Approximate values from a learned model for known or invented materials

MgRu6Cu5 in Cmmm
functional: ML-DFT (r2SCAN)
predicted E_g: 0.00 eV

fcc Pd, As at infinite dilution
functional: ML-DFT (r2SCAN)
heat of solution ΔH_sol from the pure element: -0.95 eV

film of hexagonal Ti₂AlN(0001) on hexagonal MoS₂(0001)
functional: ML-r2SCAN+rVV10
remark: this method failed a lab check
W_sep: 2.45 J m⁻²

Sn(SO₃)₂ in P2₁/c
functional: ML-hybrid DFT (HSE06)
ε_∞: 2.94

Mg₂Ge₂B₄Te₉O₃ in R-3, Si_B defect
functional: ML-hybrid DFT (HSE06)
remark: further charges may be stable
(0/-) level relative to the valence band maximum: 0.86 eV

film of cubic LiBr(110) on orthorhombic CsCuO(100)
functional: ML-r2SCAN+rVV10
remark: this method failed a lab check
W_sep: 0.50 J m⁻²

amorphous As77Ta23 oxide
functional: ML-DFT (r2SCAN)
remark: a learned potential made the glass
formation energy per atom (ΔE_f): -2.10 eV/atom

Y3Mg2Sn4 in C2/m
functional: ML-DFT (r2SCAN)
predicted E_g: 0.00 eV